Machine-learning estimates for materials that may not exist (not simulated directly)

PdS2 (C2/c), Pd and S on each other's sites, charge: 0
functional: ML-DFT-r2SCAN
formation energy of a close antisite pair: 2.69 eV

Sm2As2S6 (#14), As_S–S_As double antisite, charge: 0
functional: ML-DFT-r2SCAN
formation energy of a close antisite pair: 2.81 eV

Nb12GaGe3 (#202), Ga_Nb–Nb_Ga double antisite, charge: 0
functional: ML-DFT-r2SCAN
formation energy of a close antisite pair: 0.15 eV

Y4Si16MoRh3 (Pbam), Si and Rh on each other's sites, charge: 0
functional: ML-DFT-r2SCAN
formation energy of a close antisite pair: 1.70 eV

ZnSiAsP (Cc), Zn and Si on each other's sites, charge: 0
functional: ML-DFT-r2SCAN
formation energy of a close antisite pair: 1.12 eV

Cs2TeF7 (#15), F_Te–Te_F double antisite, charge: 0
functional: ML-DFT-r2SCAN
formation energy of a close antisite pair: 3.04 eV

W3SbSe5 (#8), W_Se–Se_W double antisite, charge: 0
functional: ML-r²SCAN+rVV10
formation energy of a close antisite pair: 6.59 eV

CaC4N6 (#5), C_N–N_C double antisite, charge: 0
functional: ML-r²SCAN+rVV10
formation energy of a close antisite pair: 1.91 eV